Properties predicted by machine learning for materials that may not exist

According to ML-r²SCAN, La6AgRh (space group R-3) has a bulk modulus of 31.5 GPa.
At the ML-HSE06 + spin-orbit coupling level, Si0.75Ge0.125Sn0.125/Si0.9375Ge0.0625 on GaAs(110) (remark: this method failed a lab check) shows a hole barrier from the first layer into the second of 0.19 eV.
According to an ML model of the study of adsorption in HSE06 (starting from r2SCAN+rVV10's structures), the Ni2GeO4(1 0 0) surface (space group Pnma) has an adsorption energy of O by HSE06 of 3.17 eV.
According to ML-r²SCAN, Y2TiN (space group Fmmm) has a plasma frequency of 2.15 eV.
According to ML-r2SCAN+rVV10 with HSE06 band edges, a trigonal Cs2PtC2(10-10)/tetragonal CuGaS2(110) junction, coincidence cell 2 has a valence offset (film less substrate) of 2.14 eV.
According to ML-r²SCAN, Y2AgO2 (space group I4/mmm) has a plasma frequency of 3.89 eV.
According to ML-r2SCAN+rVV10, amorphous Y77La10Hf8Ti5 oxide (remark: a learned potential made the glass) has a density of 5.57 g/cm³.
According to ML-r2SCAN with HSE06 band edges, ZrMo2 on top of 4H-SiC(000-1) (remark: this method failed a lab check) has an electron barrier of 1.63 eV.